Approximate values: calculated results with some random noise added.

The approximate r²SCAN (VASP, relaxed) prediction for the segregation energy with respect to a bulk site of sample 4 of silicon contacted by amorphous Ti0.50Si0.50 with the Si atom at site 3 of plane 1 (adjacent to 2 Ti and 3 Si) replaced by C is -0.40 eV.
The approximate HSE06 + spin-orbit coupling number for the segregation energy with respect to a bulk site of S for Ge in the film (site 7, with 4 Ti and 1 Ge as neighbours) at a contact of amorphous Ti0.50Ge0.50 on Ge, sample 2 is about -3.37 eV.
The approximate r²SCAN (VASP, relaxed) number for the segregation energy with respect to a bulk site of In for Si in plane 2 (site 2, with 4 Si as neighbours) at a contact of amorphous Ti0.50Si0.50 on Si, sample 10 is -0.7 eV.
Approximate r²SCAN (VASP, relaxed, cells: 4) segregation energy with respect to a bulk site for C substituting for Si in atomic plane 4 of the interface between amorphous Ti0.62(Si,Ge)0.38 and Si0.5Ge0.5 (site 1, coordinated by 2 Ge and 2 Si, sample 1): -0.1 eV.
For Sb substituting for Si in atomic plane 3 of the interface between amorphous Ti0.50(Si,Ge)0.50 and Si0.5Ge0.5 (site 1, coordinated by 2 Ge and 2 Si, sample 1), we find the approximate HSE06 + spin-orbit coupling segregation energy with respect to a bulk site to be -0.34 eV.
The predicted segregation energy with respect to a bulk site for the Ga_Si point defect with 4 Ti, 2 Ge and 1 Si neighbours in amorphous Ti0.33(Si,Ge)0.67 at its contact with the Si0.5Ge0.5 substrate (site 13 of sample 4), using approximate HSE06 + spin-orbit coupling, is -0.7 eV.
Next is the boron dopant replacing silicon at film site 1, next to 3 Hf and 2 Si atoms, in sample 3 of an amorphous Hf0.50Si0.50 contact to silicon, where approximate r²SCAN (VASP, unrelaxed, k points: 4, spin orbit: False) puts the segregation energy with respect to a bulk site at -0.5 eV.
Q: What is the approximate r²SCAN (VASP, relaxed) segregation energy with respect to a bulk site for S for Si in the film (site 3, with 2 Ti and 3 Si as neighbours) at a contact of amorphous Ti0.50Si0.50 on Si, sample 18? A: -2.2 eV.
With the approximate r²SCAN (Ansatz, on VASP's structure, k points: 4) functional, the segregation energy with respect to a bulk site for P_Ge on the film side of the a-Ti0.50(Si,Ge)0.50/Si0.5Ge0.5 interface (site 11, coordinated by 6 Ti and 2 Si, sample 10) works out to about -1.4 eV.
